Output of a DFT surrogate for possibly hypothetical materials (not simulated directly).

Calculations on CdSb<sub>2</sub>Se<sub>2</sub>S<sub>2</sub> (C2/m) with ML-r²SCAN yield an electron band mass of 0.34 m0.

Calculations on Na<sub>2</sub>TlInSe<sub>4</sub> (I-4) with ML-r2SCAN+rVV10 yield an electron band mass of 0.235 m0.

With ML-r2SCAN+rVV10, we obtain for Cs<sub>8</sub>SrGeTe<sub>6</sub>S<sub>6</sub> (P1) an electron band mass of 1.03 m0.

Calculations on MgZn<sub>3</sub>S<sub>4</sub> (C222) with ML-r²SCAN yield an electron band mass of 0.227 m0.

With ML-r2SCAN+rVV10, we obtain for Sr5SnBi2 (Pnma) an electron band mass of 0.46 m0.

Calculations on K<sub>3</sub>Cd<sub>2</sub>BiAs<sub>4</sub> (C2) with ML-r2SCAN+rVV10 yield an electron band mass of 0.241 m0.

With ML-r²SCAN, we obtain for Lu<sub>3</sub>Ge<sub>3</sub>Sb<sub>3</sub>MoO<sub>21</sub> (P-1) an electron band mass of 2.13 m0.

With ML-r2SCAN+rVV10, we obtain for Al<sub>3</sub>AsSe<sub>2</sub>S (Cm) an electron band mass of 0.37 m0.

Calculations on SrAcAlS<sub>4</sub> (P2<sub>1</sub>/m) with ML-r2SCAN+rVV10 yield an electron band mass of 0.62 m0.

Calculations on CaSn(PO<sub>4</sub>)<sub>2</sub> (P-3) with ML-r²SCAN yield an electron band mass of 0.69 m0.

With ML-r2SCAN+rVV10, we obtain for W<sub>2</sub>MoSe<sub>2</sub>S<sub>4</sub> (P3m1) an electron band mass of 0.53 m0.

With ML-r2SCAN+U, we obtain for olivine LiNiAsO<sub>4</sub> an electron band mass of 0.50 m0.

With ML-r2SCAN+rVV10, we obtain for CsYbI<sub>3</sub> (I-42m) an electron band mass of 0.47 m0.

With ML-r2SCAN+rVV10, without spin-orbit coupling, over all directions, we obtain for Sr2Ho4ZnCdS10 (C2/c) an electron band mass of 0.62 m0.

With ML-r2SCAN+rVV10, we obtain for Na9CoGe6O18 (R3c) an electron band mass of 7.5 m0.

Calculations on Tl<sub>3</sub>Ce<sub>2</sub>NpS<sub>6</sub> (C2/m) with ML-r2SCAN+rVV10 yield an electron band mass of 9.0 m0.